Surrogate-model predictions

| formula | functional | remark | interfacial work of separation [J/m²] |
|---|---|---|---|
| P63/mmc Ti(0001) on Cm ScAl3N4(010) [wurtzite (11-20)] | ML-estimated r²SCAN+rVV10 | this method failed a lab check: work of separation | 2.93 |
| film of tetragonal WB (001) on orthorhombic Ca₃VN₃ (001) | ML-estimated r²SCAN+rVV10 | this method failed a lab check: work of separation | 2.32 |